Machine-learning estimates, not calculations

sapphire (aluminum(III) oxide), iron–vacancy complex (FeAl–VO) by ML-predicted HSE06 => binding energy (positive if they attract) (Fe_Al(0) + v_O(0) → Fe_Al–v_O(0)) 1.69 eV
monoclinic gallium sesquioxide, copper–manganese complex (Cu_i–Mn_i) by ML-HSE06 => binding energy (positive if they attract) (Cu_i(-1) + Mn_i(0) → Cu_i–Mn_i(-1)) 0.56 eV
diamond (carbon), oxygen–carbon complex (O_C–C_i) by surrogate HSE06 => binding energy (positive if they attract) (Fermi level at the valence band's top) 3.48 eV
hexagonal BN, Cl in an interstitial position neighboring Zn on the B site by estimated HSE06 => binding energy (positive if they attract) (Zn_B(0) + Cl_i(+1) → Zn_B–Cl_i(+1)) 1.11 eV
zinc monoxide, antimony–silicon complex (SbZn–SiO) by surrogate HSE06 => binding energy (positive if they attract) (Sb_Zn(+3) + Si_O(0) → Sb_Zn–Si_O(+3)) 0.92 eV
tetragonal SrTiO3 in I4/mcm, P on Sr's site next to a vacancy of Ti by surrogate HSE06 => binding energy (positive if they attract) (P_Sr(+1) + v_Ti(-4) → P_Sr–v_Ti(-3)) 0.68 eV
aluminium nitride, hydrogen–oxygen complex (H_i–O_i) by ML-HSE06 => binding energy (positive if they attract) (H_i(-1) + O_i(-2) → H_i–O_i(-3)) -0.67 eV
germanium, carbon–hydrogen complex (C_i–H_i) by ML-HSE06 => binding energy (positive if they attract) (C_i(-1) + H_i(+1) → C_i–H_i(0)) 2.3 eV
4H-SiC in P63mc, Mg on Si's site next to Re on Si's site by estimated HSE06 => binding energy (positive if they attract) (Fermi level at mid-gap) 1.33 eV
disilicon dinitride oxide in Cmc21, orthorhombic, titanium–hydrogen complex (Ti_Si–H_i) by ML-estimated HSE06 => binding energy (positive if they attract) (Fermi level at the valence band's top) 0.33 eV
indium gallium zinc oxide in P2/m, monoclinic, tin–nitrogen complex (Sn_In–N_i), an ordered alloy by ML-HSE06 => binding energy (positive if they attract) (Sn_In(+1) + N_i(0) → Sn_In–N_i(+1)) -0.1 eV
monoclinic HfO2 in P21/c, B on Hf's site next to a vacancy of Hf by ML-estimated HSE06 => binding energy (positive if they attract) (between neutral defects) 1.34 eV
rutile GeO2 in P42/mnm, C on O's site next to interstitial Na by estimated HSE06 => binding energy (positive if they attract) (C_O(-2) + Na_i(+1) → C_O–Na_i(-1)) 1.34 eV
hafnium zirconate in Pc, monoclinic, copper–phosphorus complex (CuHf–PHf), an ordered alloy by ML-predicted HSE06 => binding energy (positive if they attract) (Cu_Hf(+1) + P_Hf(+1) → Cu_Hf–P_Hf(+2)) 0.68 eV
β-trisilicon tetranitride, beryllium–beryllium complex (BeSi–BeSi) by ML-estimated HSE06 => binding energy (positive if they attract) (Be_Si(-1) + Be_Si(0) → Be_Si–Be_Si(-1)) 0.89 eV
zinc-blende SiGe in F-43m, Ag on Ge's site next to Ga on Ge's site, an ordered alloy by ML-estimated HSE06 => binding energy (positive if they attract) (Ag_Ge(+1) + Ga_Ge(-1) → Ag_Ge–Ga_Ge(0)) 0.43 eV
α-quartz silicon(IV) oxide, fluorine–sodium complex (F_i–Na_i) by surrogate HSE06 => binding energy (positive if they attract) (Fermi level at the conduction band's bottom) -0.08 eV
zirconium(IV) silicate in I41/amd, tetragonal, arsenic–selenium complex (AsO–SeO) by estimated HSE06 => binding energy (positive if they attract) (As_O(+1) + Se_O(0) → As_O–Se_O(+1)) 1.06 eV
cubic diindium trioxide, tantalum–carbon complex (Ta_In–C_i) by ML-HSE06 => binding energy (positive if they attract) (Ta_In(+2) + C_i(+4) → Ta_In–C_i(+6)) -2.6 eV
anatase titanium(IV) oxide, calcium–nitrogen complex (CaTi–NO) by ML-predicted HSE06 => binding energy (positive if they attract) (between neutral defects) 2.71 eV
gallium monophosphide, niobium–tantalum complex (NbGa–TaGa) by surrogate HSE06 => binding energy (positive if they attract) (Nb_Ga(0) + Ta_Ga(+1) → Nb_Ga–Ta_Ga(+1)) 0.35 eV
cuprite red copper oxide, strontium–strontium complex (SrCu–SrCu) by ML-predicted HSE06 => binding energy (positive if they attract) (Sr_Cu(+1) + Sr_Cu(+1) → Sr_Cu–Sr_Cu(+2)) -0.14 eV
wurtzite beryllium monoxide in P63mc, hexagonal, indium–tellurium complex (InBe–TeO) by ML-estimated HSE06 => binding energy (positive if they attract) (In_Be(-1) + Te_O(-1) → In_Be–Te_O(-2)) 1.53 eV
cubic yttrium sesquioxide in Ia-3, cubic, silver–nickel complex (Ag_Y–Ni_i) by ML-estimated HSE06 => binding energy (positive if they attract) (Ag_Y(-2) + Ni_i(+2) → Ag_Y–Ni_i(0)) 2.09 eV